The following values are all machine-learning estimates of the named functional's results, rather than calculations or measurements. Some random noise has been added.

Next is a complex of Cl in an interstitial position and Mn in an interstitial position in fluorite ceric oxide, where estimated HSE06 puts the association energy for neutral pair from neutral constituents (energy cost of separating the pair) at 3.4 eV.
When a single indium atom replacing Si at the interface that Si(110) forms with RhSi (remark: an idealized interface) is treated with estimated r2SCAN, the dopant segregation energy (positive if the dopant prefers the semiconductor interior to every interface site) is -1.24 eV.
Question: For the Pd(111)/polar orthorhombic hafnia-type HfO2(110) stack with hydrogen impurities at 2.7e14 cm⁻² between the layers (remark: this method failed a lab check: a work of adhesion's change between two substrates), what is the interfacial work of separation (both surfaces relaxed, impurity retained by the one that binds it more strongly) in estimated r2SCAN+rVV10? Answer: 1.7 J/m2.
The predicted work of adhesion (energy per area to part the interface into relaxed surfaces, leaving the impurity where the energy is lower) for the Ag(111)/Ti5Si3(10-10) boundary decorated with oxygen at 1.05 monolayer coverage (remark: not checked against measurements), using estimated r2SCAN, is about 0.7 J/m2.
Modelling sulfur at a site normally held by Si at the plane of contact between ZrGe and Si(111) (remark: an idealized interface) with estimated r2SCAN, one finds that the interface segregation energy (referenced to the dopant inside the semiconductor, negative if the best interface site attracts it) is -2.82 eV.
In the case of a vacancy–Cl defect pair (V_Ge–Cl_i) in diamond-cubic germanium, the binding energy of the complex (neutral pair from neutral constituents, positive if bound) from estimated HSE06 is 2.19 eV.
At the estimated HSE06 level, the binding energy of the complex for neutral pair from neutral constituents (energy released on pairing) for the Zr_Si–Cl_O complex in sinoite (disilicon dinitride oxide) is 0.5 eV.
